Output of a DFT surrogate for possibly hypothetical materials (not calculations):

compound & space group & system & method & result \\
\hline
BaCaSnO$_4$ & Cmc2$_1$, No. 36 & (100) face, from the bulk band edges & ML-r2SCAN+rVV10 & electron affinity χ 1.3 eV \\
SrPt$_3$AlC & P6/mmm, No. 191 & - & ML-r2SCAN & crystallographic density D$_x$ 12 g cm⁻³ \\
MgCa$_3$O$_4$ & Cmmm, No. 65 & - & ML-r2SCAN & position of the strongest infrared absorption band 277 1/cm \\
Ca$_6$Ta$_2$Zn$_4$O$_{15}$ & P312, No. 149 & - & ML-r2SCAN & conduction-band effective mass parallel to the ab plane 0.6 m_0 \\
GaAs$_{1-x}$P$_x$ (x = 0.1875)/Ge heterojunction grown on GaP(001) & - & - & ML-HSE06 + SOC & estimated bandgap of GaAs$_{0.8125}$P$_{0.1875}$ 1.5 eV \\
TaFe$_4$Zn$_3$ & P4/mmm, No. 123 & - & ML-r2SCAN & reflectance (λ = 633 nm) 57 % \\
Ca2La24Al15Co6Ir10 & Pc & - & ML-r2SCAN & transverse sound velocity 1.9 km s⁻¹ \\
VMnCoSi & F-43m, No. 216 & - & ML-r2SCAN & ε$_1$ at 633 nm 23 \\
BaGdAgSe$_2$S & Cmcm, No. 63 & - & ML-r2SCAN+rVV10 shifted to the HSE06 gap & η$_{max}$ of an ideal 0.5 μm thick solar cell (direct transitions only) 7 % \\
Rb7ZnLu2B15O30 & R32 & - & ML-r2SCAN & splitting of the top two valence bands 0.00 eV \\
ScWCo6 & P4/mmm & - & ML-r2SCAN & estimated energy gap including spin-orbit interaction 0.0 eV \\
Hf$_4$Ti$_7$GeS$_{24}$ & P-1, No. 2 & - & ML-r2SCAN+rVV10 & vibrational Helmholtz energy A$_{vib}$ at 100 K 40 meV/atom \\
YFeAlSi$_2$ & I-4m2, No. 119 & - & ML-r2SCAN & resistivity–mean free path product along the worst axis 52 ×10⁻¹⁶ Ω m² \\
Ce8Pt2ZrO20 & C2/m & - & ML-r2SCAN & vibrational Helmholtz energy A$_{vib}$ at 1000 K -252 meV/atom \\
Ba$_3$Au$_2$Ga$_2$ & Immm, No. 71 & - & ML-r2SCAN & interband contribution to ε$_2$ at 5 eV 5.6 \\
Ce$_3$Pt$_2$Ag & Cmmm, No. 65 & - & ML-r2SCAN & interband contribution to ε$_2$ at 5 eV 9 \\
Ba$_2$As$_2$O$_7$ & Pnma, No. 62 & - & ML-r2SCAN & optical polarizability 17 Å³ per formula unit \\
AlSb2Ir2Pd & I-43m & - & ML-r2SCAN & absorption cross section per unit volume of a small sphere in water from 400 to 700 nm 16 μm²/μm³ \\
La$_2$AgAu$_6$ & P-3m1, No. 164 & - & ML-r2SCAN & ratio of bulk modulus to shear modulus 6.0 \\
Li4MgAs2 & P63mc & - & ML-r2SCAN+rVV10 & total magnetic moment per atom 0.00 μB per atom \\
Rb$_2$U$_3$Ni$_7$ & P4$_2$/mcm, No. 132 & - & ML-r2SCAN & absorption cross section per unit volume of a small sphere in water from 700 to 1350 nm 4.8 μm²/μm³ \\
SrRuPtB$_2$ & I-4m2, No. 119 & - & ML-r2SCAN & total DOS at the Fermi energy calculated with SOC 0.12 per eV per atom \\
SrMn(CO$_3$)F$_2$ & P6$_3$/m, No. 176 & - & ML-r2SCAN+U & vibrational Helmholtz energy A$_{vib}$ at 50 K 77 meV/atom \\
LaSrAc & Imm2, No. 44 & - & ML-r2SCAN & DOS at E$_F$ 1.2 per eV per atom \\